Machine-learning estimates, not calculations

With ML-estimated r2SCAN+rVV10, we obtain for layered LiNbO2(0001) deposited on hexagonal InGaO3(0001) a work per unit area to separate the interface into two free surfaces of 1.24 J/m^2.

Calculations on NiAl(110) on a Ca-terminated CaZrO3(010) substrate with ML-estimated r2SCAN+rVV10 (remark: this method failed a lab check: a work of adhesion's change between two substrates) yield a reversible work per unit area to separate the interface into two free surfaces of 1.24 J/m^2.

Calculations on rhombohedral Ba3As2O8(01-12) deposited on tetragonal CaHCl(001) with ML-estimated r2SCAN+rVV10 yield a work per unit area to separate the interface into two free surfaces of 0.45 J/m^2.

With ML-estimated r2SCAN+rVV10, we obtain for tetragonal WSi2(001) deposited on α-Ga(001) a work per unit area to separate the interface into two free surfaces of 1.92 J/m^2.